Estimates, from a fitted model

Columns: ML-estimated melting temperature T_m [K]; ML-estimated formation enthalpy [eV/atom]
Mn3AgAs2: 1246 -0.26
Au3Ho5: 1609 -0.75
GaCd: 387 -0.01
CaKBr3: 916 -2.27
SnIn5Sb3S: 778 -0.19
Nb0.99O0.01As: 2171 -0.73
GeNb2: 2414 -0.47
K2GeH4O5: 756 -1.59
Cs0.24K0.76Br: 951 -2.04
LuIn: 1561 -0.52
CoBe12: 1700 -0.09
BaPrTe3: 1539 -1.68
Ba4Se3: 1687 -2.02
Al2CuSe3I: 1249 -0.87
NiSbBr5: 594 -0.63
ZnCsF3: 991 -2.86
GdCe (Pm-3m): 1164 -0.08
TeCl6: 284 -0.57
Ho26In9Ni8: 1249 -0.50
CSe (P63/mmc): 331 0.68
Sn2Ba4GeS9: 1369 -1.52
BiZn5Na3Se4S4: 1129 -0.91
Li3Zn3Si3AlN8: 1648 -1.00
Tl2EuO4: 1426 -1.79
Pd2BaSb2: 1497 -0.84
Re0.1Os0.9: 3181 -0.07
Ni2Pb: 1109 0.04
CsO1.07S0.8: 768 -1.65
Ir2Yb2S7: 1709 -1.19
Cr3As2S2: 1378 -0.59
Be3SrK6O7: 1307 -2.25
Ga2SrGe2 (P-3m1): 1051 -0.41